# ML estimates for known or invented materials

crystal & symmetry & case & method & remark & result \\
\hline
orthorhombic Sr12La9Bi10O7 & Cmcm & - & ML-r2SCAN+rVV10 & - & Drude plasma energy ħΩ_p 1.40 eV \\
hexagonal ZnO (zinc(II) oxide) & P63mc & Ga atom occupying a Zn lattice site & ML-HSE & further charges may be stable & acceptor ionization energy (1−/0) 3.12 eV \\
orthorhombic CsBC4O8 & Pnma & - & ML-r²SCAN & - & effective mass of holes 17.9 m0 \\
amorphous Hf75Ta15Bi10 oxide & - & - & ML-r²SCAN & a learned potential made the glass & static relative permittivity 20.2 \\
orthorhombic Mg7Ag2Te2 & Ccc2 & - & ML-r²SCAN & - & Drude plasma energy ħΩ_p 3.52 eV \\
tantalum(110)/single-layer bismuth oxybromide & - & - & ML-r2SCAN+rVV10 with HSE06 band edges & this method failed a lab check & n-SBH -0.63 eV \\
rhombohedral BiO2Br & R3m & - & ML-r²SCAN & - & predicted bandgap 1.01 eV \\
KLiMgSiS4 & I212121 & (110) surface & ML-r2SCAN+rVV10 & - & E_surf 0.50 J/m2 \\